Estimates from a network trained on simulations for materials that may not exist.

We ran ML-r²SCAN+U on a monoclinic VTa<sub>2</sub>O<sub>7</sub>(11-1) slab in No. 5 and found that its ionization energy is 6.30 eV.

When bilayer In2Se5 is calculated with ML-r²SCAN+rVV10 (remark: this method failed a lab check), the work of separation is 0.317 J/m².